Estimates, from a fitted model

# ML-estimated static dielectric constant; ML-estimated bandgap [electronvolts]; ML-estimated volume per atom [Å³]; ML-estimated Debye temperature [K]; ML-estimated elastic modulus [GPa]
RbScP2O7 | 7.6 6.10 14.6 470 99
antimony pentafluoride | 4.89 6.38 15.1 230 34.3
NaBGeO$_{4}$ | 6.3 5.44 11.3 530 114
RbBiPdO$_{3}$ | 12.1 1.26 18.1 220 53
SrZrSi3O9 | 8.0 6.59 13.5 560 151
Ba$_{0.4}$Sr$_{1.6}$InF$_{7}$ | 10.2 7.25 14.4 320 75
LiPbBO$_{4}$ | 11.0 2.87 11.2 350 92
columbite-type cadmium metaniobate | 25.9 3.80 12.2 420 153
K$_{3}$InBr$_{6}$ | 6.9 3.47 34 140 16.1
BaGdO$_{3}$ | 24.8 3.54 16.7 330 126
Na$_{1.19}$Ag$_{0.81}$MoO$_{4}$ | 8.2 3.43 14.1 280 47.8
P$\bar{3}$m1 Sr$_{3}$Ta$_{2}$PbO$_{9}$ | 65 3.65 14.5 340 147
PbSn$_{0.77}$Ti$_{0.23}$O$_{3}$ | 162 3.43 13.6 330 129
DyTiSe3 | 19.5 0.42 22 240 87
CdI | 14.7 2.48 34 120 23.1
Pbca BiHS$_{2}$O$_{8}$ | 16.9 4.29 12.7 300 54